Surrogate-model predictions

ML-r²SCAN+rVV10 predicts that a Cu₃Au (100) (Pm3̄m)/PdCu₃ (111) (Pm3̄m) stack has a work of separation of 3.48 J/m². ML-r²SCAN+rVV10 predicts that an ErMg (110) (Pm3̄m)/PtIn₂ (110) (Fm3̄m) stack has a work of separation of 2.59 J/m². ML-r²SCAN+rVV10 gives Li (110) on top of TiB (101) (remark: this method has passed no lab check, and failed one on pairs that react) a work of separation of 2.48 J/m². ML-r²SCAN+rVV10 predicts that a TiSe (101̄0) (P6₃/mmc)/TaMoN (001) (P4/nmm) stack has a work of separation of 0.97 J/m². ML-r²SCAN+rVV10 gives I4/mcm Pt3Ge(101) on P6/mmm LaZn5(0001) a work of separation of 3.62 J/m². ML-r²SCAN+rVV10 gives Cu₃Au (111) on top of ZrSi (111) (remark: this method has passed no lab check, and failed one on pairs that react) a work of separation of 2.75 J/m². ML-r²SCAN+rVV10 predicts that Na(110) on HfO2(110) (polar orthorhombic hafnia structure) (remark: this method failed a lab check: a work of adhesion's change between two substrates) has a work of separation of 0.86 J/m². ML-r²SCAN+rVV10 gives a Pt₅Se₄ (001) (P2₁/c)/TiW (100) (Fd3̄m) [bcc (100)] stack a work of separation of 3.18 J/m². ML-r²SCAN+rVV10 predicts that a CoB (110) (Pnma)/NiB (010) (Cmcm) stack has a work of separation of 3.97 J/m². ML-r²SCAN+rVV10 gives a SnS₂ (0001) (P3̄m1)/Cu₂CdSiTe₄ (001) (I4̄2m) stack a work of separation of 0.32 J/m². ML-r²SCAN+rVV10 predicts that a ZrGe (110) (Pnma)/Os (101̄1) (P6₃/mmc) stack has a work of separation of 4.07 J/m². ML-r²SCAN+rVV10 predicts that an YSi (001) (Cmcm)/BaHfN₂ (001) (P4/nmm) stack (remark: this method failed a lab check: work of separation) has a work of separation of 1.07 J/m².